Estimates, from a fitted model

# ML-estimated forbidden gap [electronvolts]; ML-estimated melting point T_m [K]; ML-estimated hardness [GPa]; ML-estimated Debye temperature Θ_D [K]
CdTe0.9S0.1Al0.01, 1.5 1258 0.81 161
Sr₅MnSb₂O₁₁, 2.7 1932 6.2 430
CsGdSi₀.₂₅Ge₀.₇₅S₄, 3.6 1352 2.29 206
Mn2Nb2O7, 2.6 1714 6.6 458
Hf₂AgP₂.₄As₀.₆O₁₂, 5.2 1583 6.7 414
Cs₂Ca₂Se₃O₁₂, 4.9 1094 2.38 262
Sr₂CoAsO₆ (Fm3̄m), 1.9 1705 10.0 468
RbHS, 4.4 591 0.78 175